Estimates, from a fitted model

For each compound: ML-estimated polycrystalline Young's modulus [GPa]; ML-estimated atomic volume Ω [Å³]; ML-estimated Debye temperature [K]; ML-estimated highest phonon frequency [cm-1]
La0.61Lu0.39B6 is 310 9.9 727 1202
AlH2 is 38.3 11.4 441 1917
Hf0.1Zr0.9B2 is 514 10.2 880 794
Hf0.6Zr1.4SnC is 206 17.4 382 544
TiNb2 is 82 17.9 246 245
ZrC3PtW is 319 11.5 439 900
Y3Ag4Ge6 is 124 19.5 320 233
Ti7Sb3C7N3 is 166 13.4 428 973
ordered Ta0.5Nb0.5InO4 is 192 11.9 449 842
Yb3Nb5Ge7 is 173 18.5 302 290
Hf10As7 (P-31m) is 180 19.2 269 254
Mn0.6W0.4C is 411 9.4 581 808
Pt5Au2 is 161 15.5 221 184
Zr2SiC is 257 15.7 531 579
Ta2GeC is 277 13.9 351 633
GaSn2 is 61 25 201 161
Zn2Mo is 208 14.5 406 281
SnCl5 is 12.0 32 138 398
Pr2HgO4 is 97 16.5 266 596
TiB0.788Ir1.182 is 326 12.4 363 567
La3TaO7 is 177 14.9 404 810
CoCuPO4 (Pnma) is 106 10.9 435 1129
Pb0.1Sn0.9S0.92 is 47.0 25 213 270
SNb2 is 188 17.2 368 384